AgPO3 (space group C2/c) by ML-DD-RSH-CAM with spin-orbit coupling -> estimated band gap 6.05 eV
GaRhAs (space group F-43m) by ML-r²SCAN -> estimated band gap 0.00 eV
cadmium(II) chloride (space group P-1) by ML-r2SCAN+rVV10 -> hole mass 2.71 m_e
a-Te26.5Ta5.8O67.6 by ML-r2SCAN with HSE06's shift (remark: a learned potential made the glass; this method failed a lab check) -> estimated Tauc gap 3.62 eV
R-3m RbLaO2(10-14) on P-3m1 Ge2As2Te5(0001) by ML-r2SCAN+rVV10 with HSE06 band edges -> valence offset (film less substrate) -0.68 eV
Hf3Sc3Fe16Ni2 (space group P4/mmm) by ML-r²SCAN -> bulk modulus 136 GPa
a-Al23.3B10.3P4.6O61.8 by ML-r2SCAN+rVV10 (remark: a learned potential made the glass) -> formation energy -2.92 eV/atom
Al2VGe6Pt8Rh (space group Pmn21) by ML-r²SCAN -> shear modulus 71 GPa
palladium monoxide(201) surface (space group P42/mmc) by ML-r²SCAN -> work function 5.42 eV
CaNd2Te4(001) surface (space group P2/m) by ML-r2SCAN+rVV10 -> surface energy 0.52 J/m²
aluminum monotelluride (space group Fm-3m) by ML-PBEsol + SOC -> resistivity at 300 K 19.0 μΩ cm
NiIrNb metallic glass (atomic ratio Ni:Ir:Nb = 49:38:13) by ML-r²SCAN (remark: a learned potential made the glass) -> formation energy -0.05 eV/atom
RaAl2SiS6 (space group Cm) by ML-r²SCAN -> formation energy -1.41 eV per atom
Li4Fe2O5(001) surface (space group P21/c), from the bulk band edges by ML-HSE06 -> ionization potential 5.58 eV
Pb3TiO5 (space group Pnma) by ML-HSE06 -> estimated band gap 3.19 eV
In0.0625Ga0.9375P0.5625Sb0.4375/In0.125Al0.5Ga0.375As heterojunction, (001) orientation, at the in-plane lattice constant of AlAs0.875Sb0.125 by ML-HSE06 + SOC (remark: this method failed a lab check) -> electron barrier from the first layer into the second -0.09 eV
strontium yttrium oxide (space group Cmce) by ML-r2SCANh -> static dielectric constant 19.4
a-Al36.4Bi3.6O60 by ML-r2SCAN+rVV10 (remark: a learned potential made the glass) -> density 3.89 g/cm³
SiO2 with an AlCu metal gate by ML-r²SCAN (remark: a learned potential made the glass; this method failed a lab check) -> effective work function 4.11 eV
a-Zn39.2Bi8.6O52.2 by ML-r2SCAN+rVV10 (remark: a learned potential made the glass) -> Young's modulus 70 GPa
Rb15P3Se2O (space group P3m1) by ML-r2SCAN+rVV10 -> estimated band gap 0.51 eV
CaPr7Mg8Mn4Co28 (space group Cmm2) by ML-r²SCAN -> resistivity at 300 K 72 μΩ cm
Ca2AuTe(101) surface (space group Cmcm) by ML-r2SCAN+rVV10 -> work function 3.04 eV
Mn5Fe4SiGe4 (space group R3) by ML-r²SCAN -> shear modulus 60 GPa